ML estimates (not simulated directly)

Crystal  Method  Remark  Result
BiScO3/Ba0.5Sr0.5Sn0.75Ge0.25O3 on SrTiO3(001)  an ML model of a dielectric-dependent hybrid with spin–orbit coupling  this method failed a lab check  VBM of BiScO3 relative to Ba0.5Sr0.5Sn0.75Ge0.25O3 1.5 eV
InxGa1−xAs (x = 0.875)/GaP heterostructure, coherently strained to (001)-oriented GaAs  ML-HSE06 with spin–orbit coupling  this method failed a lab check  CBM of GaP relative to In0.875Ga0.125As 0.6 eV